Values estimated by a neural network for possibly hypothetical materials

Task: estimate the ML-r2SCAN with HSE06 band edges result for a NbAu2 contact on SiGe (110) (remark: this method failed a lab check).
Answer: E_c − E_F at the interface 0.71 eV